Surrogate-model predictions

{"formula": "FeSn(10-10)/TaRu(101) stack", "xc": "ML-estimated r2SCAN+rVV10", "work per unit area to separate the interface into two free surfaces [J/m²]": 3.13}